# A fitted model's guesses (not simulated directly)

## ordered YMg₀.₈Zn₀.₂ in P4/mmm
ML-r²SCAN results
interband ε2 (3 eV): 10.3